{"compound": "SbP3F20", "space_group": "I4/m", "method": "ML-r2SCAN+rVV10", "average linear thermal expansion coefficient at 300 K [ppm/°C]": 31}
{"compound": "NbRh2Sn3", "space_group": "Pmma", "method": "ML-r2SCAN, quasi-harmonic to first order", "average linear CTE at 300 K (r2SCAN) [ppm/°C]": 11}
{"compound": "AlBe5HgCuTe8", "space_group": "P-42m", "method": "ML-r2SCAN+rVV10, quasi-harmonic to first order", "average linear CTE at 300 K (r2SCAN) [ppm/°C]": 9}
{"compound": "Zn3Ti7Sc2N11", "space_group": "Pm-3m", "method": "ML-r2SCAN", "average linear thermal expansion coefficient at 300 K [ppm/°C]": 9}
{"compound": "SrCaTi2O6", "space_group": "Pmc21", "method": "ML-r2SCAN, quasi-harmonic to first order", "average linear CTE at 300 K (r2SCAN) [ppm/°C]": 10}
{"compound": "NdScZn5B4Ir6", "space_group": "Fdd2", "method": "ML-r2SCAN, quasi-harmonic to first order", "average linear CTE at 300 K (r2SCAN) [ppm/°C]": 8}
{"compound": "Ti3Ta8ScSi2C4", "space_group": "Immm", "method": "ML-r2SCAN", "average linear thermal expansion coefficient at 300 K [ppm/°C]": 5}
{"compound": "Ga5Lu3La2O15", "space_group": "Fmm2", "method": "ML-r2SCAN, quasi-harmonic to first order", "average linear CTE at 300 K (r2SCAN) [ppm/°C]": 8}
{"compound": "IrTiO3", "space_group": "Pnma", "method": "ML-r2SCAN+U", "average linear thermal expansion coefficient at 300 K [ppm/°C]": 6}
{"compound": "Co6Ta3Zr3Si2", "space_group": "P222", "method": "ML-r2SCAN", "average linear thermal expansion coefficient at 300 K [ppm/°C]": 7}
{"compound": "PdNi2CuScZr", "space_group": "Pnma", "method": "ML-r2SCAN, quasi-harmonic to first order", "average linear CTE at 300 K (r2SCAN) [ppm/°C]": 11}
{"compound": "Zr6Si8Ni9", "space_group": "C2/m", "method": "ML-r2SCAN", "average linear thermal expansion coefficient at 300 K [ppm/°C]": 9}
{"compound": "BeSiSb2", "space_group": "I-42d", "method": "ML-r2SCAN, quasi-harmonic to first order", "average linear CTE at 300 K (r2SCAN) [ppm/°C]": 6}
{"compound": "Lu3Au3Sb4", "space_group": "I-43d", "method": "ML-r2SCAN, quasi-harmonic to first order", "average linear CTE at 300 K (r2SCAN) [ppm/°C]": 14}
{"compound": "Cu2ZnPtSe4", "space_group": "I-42m", "method": "ML-r2SCAN", "average linear thermal expansion coefficient at 300 K [ppm/°C]": 8}
{"compound": "NiFeZrSi2", "space_group": "I-4m2", "method": "ML-r2SCAN", "average linear thermal expansion coefficient at 300 K [ppm/°C]": 8}